Estimates for ideal, clean interfaces

{"formula": "film of cubic Ta(100) on cubic Mo₃Ga(100)", "xc": "estimated r²SCAN+rVV10", "work of separation [J m⁻²]": 4.88}
{"formula": "film of tetragonal CuGaSe₂(101) on monoclinic LaVO₄(010)", "xc": "estimated r²SCAN+rVV10", "work of separation [J m⁻²]": 0.43}
{"formula": "film of cubic HgPo(100) on hexagonal Ta₂AlC(0001)", "xc": "estimated r²SCAN+rVV10", "work of separation [J m⁻²]": 3.06}
{"formula": "film of tetragonal WSi₂(110) on hexagonal TaB₂(101̄1)", "xc": "estimated r²SCAN+rVV10", "work of separation [J m⁻²]": 3.14}
{"formula": "Pt(001) on Ta-ended TaB2(0001) (aluminium diboride structure)", "xc": "estimated r²SCAN+rVV10", "remark": "this method has passed no lab check, and failed one on pairs that react", "work of separation [J m⁻²]": 6.79}
{"formula": "film of cubic Au(111) on cubic ScNi₂(111)", "xc": "estimated r²SCAN+rVV10", "work of separation [J m⁻²]": 3.28}
{"formula": "film of W(110) (Im3̄m) on cubic LuIr₂(100)", "xc": "estimated r²SCAN+rVV10", "work of separation [J m⁻²]": 4.93}
{"formula": "Cmcm SrSn(111) on I4/mmm Bi2O2Se(101)", "xc": "estimated r²SCAN+rVV10", "remark": "this method failed a lab check: work of separation", "work of separation [J m⁻²]": 0.95}
{"formula": "P-6m2 NbN(10-12) on I4/mmm In(101)", "xc": "estimated r²SCAN+rVV10", "work of separation [J m⁻²]": 2.58}
{"formula": "film of orthorhombic BiVO₄(010) on orthorhombic Si₂N₂O(110)", "xc": "estimated r²SCAN+rVV10", "work of separation [J m⁻²]": 2.15}
{"formula": "film of trigonal Ta₂N(101̄0) on cubic Sr₃SnO(110)", "xc": "estimated r²SCAN+rVV10", "work of separation [J m⁻²]": 1.64}
{"formula": "film of rhombohedral KSmS₂(0001) on hexagonal WS₂(0001)", "xc": "estimated r²SCAN+rVV10", "work of separation [J m⁻²]": 0.24}
{"formula": "film of cubic RbI(110) on orthorhombic Ca₂Si(011)", "xc": "estimated r²SCAN+rVV10", "work of separation [J m⁻²]": 0.49}
{"formula": "film of tetragonal BaHBr(001) on tetragonal Cu₂CdSnTe₄(001)", "xc": "estimated r²SCAN+rVV10", "work of separation [J m⁻²]": 0.34}
{"formula": "film of cubic ScAuSn(110) on tetragonal AgInTe₂(110)", "xc": "estimated r²SCAN+rVV10", "work of separation [J m⁻²]": 1.62}
{"formula": "I4/mcm Ta2Si(211) on I4/mmm TaNi2(001)", "xc": "estimated r²SCAN+rVV10", "work of separation [J m⁻²]": 4.78}